Ra2AlNbO6(100) (Fm-3m), from the bulk band edges by ML-r2SCAN => ionization potential 4.20 eV
Zn3W2O9 (R-3c) by ML-r2SCAN => low-frequency dielectric constant 12.6
Rh2HfGa(20-21) (P63/mmc) by ML-PBEsol => work function φ 4.27 eV
La3CuS5 (P63/mcm) by ML-r2SCAN and r2SCAN+rVV10 => low-frequency dielectric constant 21.8
S in Ti at 650 K by ML-r2SCAN => ΔG_seg (bulk → GB) -0.49 eV
MgCu47Sn16 (Cm) by ML-r2SCAN => shear modulus 47.0 GPa
Sm2(CN2)3 (R-3c) by ML-r2SCAN, without spin-orbit coupling, over all directions => me* 1.63 m0
Mo47W53 amorphous alloy by ML-r2SCAN (remark: a learned potential made the glass) => volumetric mass density 14.69 g/cm3
SrGdSbTe (R3m), Te antisite on the Sb site, growth conditions most conducive to defect formation by ML-r2SCAN+rVV10 with HSE06 band edges (remark: further charges may be stable) => formation energy (EF = Eg/2) -0.31 eV
Rb3HfF7 (Cm) by ML-HSE06 => estimated band gap 7.93 eV
a-Si0.65Ta0.25Y0.1OxNy (N/(N+O) = 0.06) by ML-r2SCAN (remark: a learned potential made the glass) => E_form -2.86 eV atom⁻¹
a-Ge26P43S31 by ML-r2SCAN+rVV10 (remark: a learned potential made the glass) => Young's modulus (Y) 33.5 GPa
TeO (P212121) by ML-HSE06 => ε∞ 6.27
NaMgGe3N5 (P21) by ML-r2SCAN => B0 143 GPa
trigonal SrMg2N2 (0001)/tetragonal MnO2 (100), coincidence cell 2 by ML-r2SCAN+rVV10 (remark: this method failed a lab check) => work of separation (WoS) 1.76 J m⁻²
Zn2BaTa2O8 (P-1) by ML-HSE06 => ε∞ 3.43